Estimates, from a fitted model

ML-estimated bulk modulus [GPa]:
Au4BiH3O9: 66
Er2Rh2Sn: 112
Rh2PbWSeO10: 92
H2Mn: 73
Ba3Ir2O7: 122
BiSTi (F-43m): 62
C2CuN2 (Pn-3m): 33.5
FeMgO4Ti: 153
Ni2Mo3C0.4N0.6: 342
Ni0.064Al0.736In6.32W0.88: 62
Ta2AsC (P63/mmc): 257
Cu2Fe3Ge4O15Si: 139
Ce0.95Dy0.05Ga2: 73
Er0.2Sb0.8: 52
F2NiZn: 98
Zn1.92Si1.04S0.1O3.9: 128
Sr4CrMo0.75S0.25O8: 115
FeSbZr (F-43m): 119
AlB0.9La0.1O3: 198
MnSn: 62
Ce2Co2Sn: 66
N5Si3: 308
Ca3CrO6: 81
Ru2Sb: 195